Source of all values: a machine-learned model estimating the named method's output, not calculations or measurements. Some random noise has been added.

With ML-HSE06, the binding energy (positive if they attract) (between neutral defects) for the (Sc_Ge–Cd_Si) defect complex in zinc-blende SiGe (No. 216, chemically ordered alloy) is 1.2 eV.
Here the binding energy (positive if they attract) (between neutral defects) for a complex of a Si vacancy and Fe on the Si site (VSi–FeSi) in zinc-blende Si₀.₅Ge₀.₅ (ordered alloy structure) is given by ML-HSE06 as 0.5 eV.
Q: What is the ML-HSE06 binding energy (positive if they attract) (between neutral defects) for the complex formed by a Zn dopant on a Ge site and a Zr dopant on a Si site in zinc-blende Si0.5Ge0.5 (alloy with ordered site occupancy)? A: 0.9 eV.
For an interstitial Ru atom paired with a substitutional vanadium atom in diamond cubic elemental silicon (Fd-3m), we find the ML-HSE06 binding energy Eb for neutral defects (> 0 is attractive) to be 1.68 eV.
At the ML-HSE06 level, the binding energy (positive if they attract) (between neutral defects) for a Br_Si-Zr_Si pair in Si is 2.14 eV.
ML-HSE06 puts the interstitial detachment energy (cost of moving the added interstitial far from the cluster, all species neutral) for the complex formed when an interstitial silver atom joins a single Bi4V defect in diamond-cubic Ge (Fd-3m) at about 0.65 eV.
With the ML-HSE06 functional, the total binding energy (fully separated minus clustered, neutral charge states throughout) for the SnBe2V complex in diamond cubic Si (Fd-3m) works out to about 3.99 eV.
Our ML-HSE06 estimate of the association energy for neutral defects (positive means attraction) for the Te_Ge-Zr_i complex in α-Ge is 0.70 eV.
Note that the ML-HSE06 binding energy (positive if they attract) (between neutral defects) for Hf on Si's site next to interstitial Cl in diamond cubic Si (Fd-3m) is 2.5 eV.
The ML-HSE06 prediction for the cluster binding energy (isolated neutral vacancy and dopants minus the neutral cluster) of a vacancy with one Al and three Si on neighbouring lattice sites in α-germanium is about 0.84 eV.
The binding energy (positive if they attract) (between neutral defects) that ML-HSE06 assigns to Ru on Ge's site next to interstitial Mo in diamond-cubic Ge (Fd-3m) is 1.8 eV.
